Estimated by a model fitted to DFT

- Pbcn Mo2C(010) on R-3c AlF3(01-12): ML-predicted r²SCAN+rVV10 (remark: this method failed a lab check: work of separation) work of separation 1.3 J m⁻²
- orthorhombic MoO3(100) covered by tetragonal YSi2(101): ML-predicted r²SCAN+rVV10 (remark: this method failed a lab check: work of separation) work of separation 2.7 J m⁻²
- tetragonal MgSiAs2(100) covered by rhombohedral SmSI(0001): ML-predicted r²SCAN+rVV10 work of separation 0.3 J m⁻²
- orthorhombic SrSn(010) covered by cubic PdGa(110): ML-predicted r²SCAN+rVV10 work of separation 1.7 J m⁻²